Machine-learning estimates, not calculations

Tl(0001) on Si-ended La2SiO5(010) (X1 oxyorthosilicate type) | ML-r2SCAN+rVV10 (remark: this method failed a lab check: a work of adhesion's change between two substrates) | reversible work per unit area to separate the interface into two free surfaces 0.45 J m⁻²